Machine-learning estimates, not calculations

NbPd3(112) on a Ta2GaC(0001) substrate was studied in ML-r²SCAN+rVV10, where its work of separation equals 4.82 J/m². Within ML-r²SCAN+rVV10, Ca4Al6O13(100) on an AgScO2(01-12) substrate is found to have a work of separation of 1.18 J/m². Pm-3m YZn(100) on I-42d CuGaS2(110) was studied in ML-r²SCAN+rVV10 (remark: this method failed a lab check: work of separation), where its work of separation equals 2.3 J/m². GaP(111)A on a Ga2Te5(100) substrate was studied in ML-r²SCAN+rVV10, where its work of separation equals 1.04 J/m². Pm-3m CoGa(111) on P42/mnm RuO2(100) was studied in ML-r²SCAN+rVV10, where its work of separation equals 2.75 J/m². Within ML-r²SCAN+rVV10, Ti2AlC(0001) on a BeO(0001)B substrate (remark: this method failed a lab check: work of separation) is found to have a work of separation of 2.85 J/m². the Zn(0001)–Ni2B(101) (CuAl2 structure) interface was studied in ML-r²SCAN+rVV10 (remark: this method has passed no lab check, and failed one on pairs that react), where its work of separation equals 3.11 J/m². Cr(111) on an Al(111) substrate was studied in ML-r²SCAN+rVV10, where its work of separation equals 3.55 J/m². P4/mmm MnIr(101) on P42/mnm MgF2(101) was studied in ML-r²SCAN+rVV10 (remark: this method failed a lab check: work of separation), where its work of separation equals 1.07 J/m². Nb5N6(0001) on a GeSe(100) substrate was studied in ML-r²SCAN+rVV10 (remark: this method failed a lab check: work of separation), where its work of separation equals 1.78 J/m². Fm-3m TiN(100) on I-42d AgAlSe2(101) was studied in ML-r²SCAN+rVV10 (remark: this method failed a lab check: work of separation), where its work of separation equals 1 J/m². Within ML-r²SCAN+rVV10, F-43m BN(111)B on P-31m CaSb2O6(11-20) is found to have a work of separation of 2.79 J/m².